Estimates, from a fitted model

Columns: ML-estimated electronic dielectric constant; ML-estimated highest optical phonon frequency [meV]; ML-estimated linear thermal expansion coefficient [10⁻⁶ K⁻¹]
LiLuO<sub>2</sub>: 3.40, 77, 12
RbFeMo<sub>1.85</sub>W<sub>0.15</sub>O<sub>8</sub>: 3.68, 120, 15
AgF<sub>5</sub>LiLu: 2.25, 69, 20
AsF<sub>3</sub>: 2.27, 85, 36
CrSbS<sub>4</sub>: 10.3, 52, 11
ErTe3F15: 2.46, 81, 25
Al<sub>2</sub>CoS<sub>4</sub>: 6.2, 59, 12
BaGd<sub>2</sub>O<sub>4</sub>: 4.20, 73, 12